Task: estimate the ML-DFT-r2SCAN result for ScPd₇Ge₂ (I4/mmm).
Answer: plasma frequency 4.05 eV

Q: What does ML-DFT-r2SCAN give for TiNiCo (Fmmm)?
A: The plasma frequency is 2.96 eV.

Q: What does ML-DFT-r2SCAN give for Mg₄ZnRh₅ (P4/mmm)?
A: The plasma frequency is 6.67 eV.

Task: estimate the ML-DFT-r2SCAN result for Ti₂Co₅GaB₂ (P4/mbm).
Answer: plasma frequency 2.64 eV

Q: What does ML-DFT-r2SCAN give for Ca4Ag3Zn2 (R3m)?
A: The plasma frequency is 4.16 eV.

Task: estimate the ML-DFT-r2SCAN result for Ti₃Ru₄Nb (Pmmm).
Answer: plasma frequency 4.30 eV

Q: What does ML-DFT-r2SCAN give for Ca₄Ga₂Sn₂Ru₃Pt₂ (R-3m)?
A: The plasma frequency is 2.87 eV.

Q: What does ML-DFT-r2SCAN give for HfZr₃Al₂AgPd₃ (P4/mmm)?
A: The plasma frequency is 3.69 eV.

Q: What does ML-DFT-r2SCAN give for Ag₄Ge (I4/m)?
A: The plasma frequency is 6.16 eV.

Q: What does ML-DFT-r2SCAN give for La₅InGa₄ (P4/mmm)?
A: The plasma frequency is 3.16 eV.

Task: estimate the ML-DFT-r2SCAN result for Pt₃Si₂ (Cmcm).
Answer: plasma frequency 5.31 eV

Q: What does ML-DFT-r2SCAN give for Zr₄V₂Ge₃C₃ (C2/c)?
A: The plasma frequency is 2.99 eV.